Machine-learning estimates, not calculations

monoclinic ZrO2, +2 state of Fe_i
functional: ML-predicted r2SCAN
kinetic barrier to long-range diffusion: 3.03 eV

MoS2 [P63/mmc], hydrogen migration by the interstitial mechanism, bulk 2H, charge -1
functional: ML-estimated r2SCAN
activation energy for migration: 0.71 eV

orthorhombic Si2N2O, Fe interstitial [+1]
functional: ML-r2SCAN
kinetic barrier to long-range diffusion: 0.49 eV

zinc-blende ZnTe, diffusing Ga interstitials, q = -1
functional: ML-predicted r2SCAN
migration enthalpy: 0.88 eV

HfO2 [P21/c], mobile interstitial Ru carrying total charge +4, monoclinic
functional: ML-HSE06
rate-limiting migration barrier: 3.22 eV

cubic BN, Y substituting B and migrating via a B vacancy [-3]
functional: ML-r2SCAN
migration barrier: 3.69 eV

SiO2, interstitial Cd in charge state +2, α-quartz
functional: estimated r2SCAN
hopping barrier for long-range diffusion: 0.15 eV

garnet Y3Al5O12, diffusing Ge interstitials in the 0 charge state
functional: ML-estimated HSE06
activation energy for migration: 0.59 eV

Si, interstitial C [-2], diamond-cubic
functional: ML-HSE06
diffusion barrier: 0.74 eV

MgO [Fm-3m], interstitial Te diffusion, rock-salt, charge +2
functional: ML-estimated r2SCAN
energy barrier for diffusion (excluding formation): 1.64 eV

Ga2O3, Sb interstitial with charge +1, β-phase
functional: estimated r2SCAN
migration barrier: 0.55 eV

wurtzite ZnO, interstitial N atoms with charge +3
functional: ML-estimated r2SCAN
long-range migration barrier: 1.55 eV

In2O3, Ta atom at an interstitial site, q = +2, bixbyite
functional: surrogate r2SCAN
migration barrier: 1.72 eV

InGaZnO4 [P2/m], interstitial Mn atom with charge +4, ordered crystalline
functional: ML-r2SCAN
kinetic barrier to long-range diffusion: 1.4 eV

GaN [P63mc], Au on interstitial sites in the -1 charge state, wurtzite
functional: surrogate r2SCAN
activation energy for migration: 0.85 eV

rutile GeO2 [P4_2/mnm, tetragonal], vanadium interstitial migration, q=+3
functional: ML-predicted DFT-r2SCAN
migration barrier: 1.34 eV

zinc-blende GaAs, +3 state of Cl_As + V_As complex
functional: ML-r2SCAN
energy barrier for diffusion (excluding formation): 2.36 eV

Al2O3 [R-3c], +2 state of Mn interstitial, corundum
functional: surrogate HSE06
activation energy for migration: 3.49 eV

ZnS [F-43m], Al_i^+3, zinc-blende
functional: ML-estimated r2SCAN
migration barrier: 1.32 eV

Si3N4, Pt(i)(+1), β-phase
functional: ML-r2SCAN
activation energy for migration: 0.47 eV

Ge [Fd-3m], Ga_i with charge +3, diamond-cubic
functional: ML-estimated HSE06
activation energy for migration: 0.84 eV

SiC [F-43m], In interstitial in the +1 charge state, 3C
functional: ML-estimated r2SCAN
rate-limiting migration barrier: 2.24 eV

BAs [F-43m], -1 state of interstitial Cu, zinc-blende
functional: ML-estimated HSE06
migration barrier: 1.22 eV

HfSiO4, interstitial Bi atom [+3], zircon-type
functional: ML-r2SCAN
kinetic barrier to long-range diffusion: 1.07 eV

GaSb, mobile interstitial Ge in charge state -2, zinc-blende
functional: ML-estimated HSE06
activation energy for migration: 0.98 eV

SnO [P4/nmm], N migration by the interstitial mechanism, tetragonal, charge +1
functional: estimated r2SCAN
diffusion barrier: 1.27 eV

zinc-blende AlAs, N on the As site paired with a As vacancy with charge 0
functional: estimated r2SCAN
rate-limiting migration barrier: 2.55 eV

cuprite Cu2O, Hf in interstitial configuration carrying total charge +2
functional: ML-estimated r2SCAN
kinetic barrier to long-range diffusion: 1.15 eV

TiC [Fm-3m], Mg on Ti moving with a neighbouring V_Ti, rock-salt
functional: ML-r2SCAN
migration barrier: 4.9 eV

rhombohedral YOF, Br on interstitial sites, q = +1
functional: surrogate r2SCAN
kinetic barrier to long-range diffusion: 1.23 eV

zircon, ZrSiO4, diffusing Pd interstitials in charge state 0
functional: ML-predicted HSE06
diffusion barrier: 0.09 eV

CdTe, +2 state of Hf_i, zinc-blende
functional: ML-estimated r2SCAN
hopping barrier for long-range diffusion: 1.17 eV